Values estimated by a neural network for known or invented materials (not simulated directly)

ML-r2SCAN+U run on Ca2 Ga1 O5 Sc1 in Pnma, temperature: 300 K finished: lattice thermal conductivity (c) = 3.45 W/(m K)
ML-r2SCAN run on Ca2 Ir1 O6 Tl1 in R3, temperature: 300 K finished: lattice thermal conductivity = 3.6 W/(m K)
ML-r2SCAN run on InAlFeO4 in Imma finished: lead of parallel spins over the best other order = -14 meV per magnetic atom
ML-r2SCAN run on Co3 Lu2 Zn1 in R-3m finished: lead of parallel spins over the best other order = 26 meV per magnetic atom
ML-r2SCAN run on NaBa4Ge2ON5 in P-1 finished: hydrostatic bulk modulus = 68 GPa
ML-r2SCAN run on Cs2TlIrO4 in I-4 finished: electron mass (along c) = 4.6 m_e
ML-r2SCAN run on Al2 Ir2 Mg1 in P4/mbm finished: interband ε2 (2 eV) = 14.8
ML-r2SCAN run on Al3 Cr1 V12 in Pmmm finished: elastic constant (C44) = 63.9 GPa
ML-r2SCAN run on Ir5 Rh1 Ta6 in Immm finished: isochoric specific heat at 298 K = 0.134 J/(g K)
ML-r2SCAN run on Au3 Ca1 Cd2 in Pnma finished: states at Fermi level = 0.309 per eV per atom
ML-r2SCAN run on Ba1 O12 Sr2 Y6 in P-6, temperature: 300 K finished: median free path (heat carriers) = 14.3 nm
ML-r2SCAN run on Ga2 Mg1 Ni1 Rh4 in P4/mmm finished: states at the Fermi level = 0.261 per eV per atom